* monolayer PdSe2 on Pt(111): ML-r²SCAN+rVV10 work of adhesion W_adh for rigid separation 1.78 J m⁻²
* ML h-BN on a Pd (111) electrode: ML-r²SCAN+rVV10 work of adhesion W_adh for rigid separation 0.54 J m⁻²
* ML MoTe2 on a NiSi2 (111) electrode: ML-r²SCAN+rVV10 work of adhesion W_adh for rigid separation 0.44 J m⁻²
* monolayer Bi2Se3 on HfN(100): ML-r²SCAN+rVV10 work of adhesion W_adh for rigid separation 2.18 J m⁻²